Estimates, from a fitted model

# ML-estimated band gap [eV]; ML-estimated high-frequency permittivity; ML-estimated volume per atom [Å³]; ML-estimated Young's modulus E [gigapascals]
ZnAg10Ge2As2Se13 | 1.1 9 23.9 36.5
Be2Ge0.5Si0.5O4 | 7.2 2.8 9.07 249
B0.98Si0.02 | 1.8 8 7.72 398
GeBiTe3 | 0.15 20 32.2 38.7
Ba2Zn2Re3Se3O7 | 1.0 6.1 17.10 102
GeNi2F2 | 2.5 4.9 12.65 93
As2CoK2O7 | 3.2 2.6 15.55 51
Li2GeS3 | 3.3 4.4 20.2 44.2
Ca2MoO5 | 3.6 3.5 14.37 90
Rb2V0.9Cr0.1AgS4 | 1.6 4.6 28.0 22.6
CuInSe0.43S1.57 | 1.4 7.4 21.8 67
CuGePtS4 | 1.2 10 18.65 82
KSnPb3F9 | 4.6 3.2 16.86 43.8
NdEu6TlSe9S2 | 1.1 9 26.2 63
Na0.85K0.15TaO3 | 3.8 4.4 12.26 257
Al0.3In0.7N | 2.0 5.6 13.65 187
C2/m La4C4Cl5 | 1.7 5.2 22.6 52
C2/c PdC4S2Br2 | 2.2 4.6 21.4 17.2
Zn0.98Fe0.02GeN2 | 3.0 5.1 11.45 252
TbCu3Te1.8S1.2 | 0.70 10 20.9 71
BiSCl0.9I0.1 | 1.8 8 25.9 36.4
RbErTe2 | 2.4 5.9 36.2 45.4
CdSb2Te4 | 0.44 28 31.4 41.5
PCuO2 | 3.4 4.1 12.78 65
Sr2Cd0.57Zn0.43S3 | 3.2 5.0 24.3 73
Ti0.72V8.28O17 | 0.72 7.6 10.32 190
In0.05Sb1.95Te3 | 0.31 47 32.0 46.0
Ge0.17Sn0.83Sb2Te4 | 0.35 46 31.6 47.1
Ba2Al2O5 | 5.4 3.1 15.42 120
Mg0.04Hg0.96S | 1.5 7.8 24.4 36.6
Nd7Se6Cl9 | 2.6 5.9 24.7 75
In1.1Ga0.9CuS3.5 | 1.9 6.4 21.3 69